Formula; Space group; Functional; Formation energy [eV/atom]
AgCuRbCsSe2; Fd-3; ML-r2SCAN+rVV10; -0.76
TaIn2O5; Immm; ML-r²SCAN; -2.15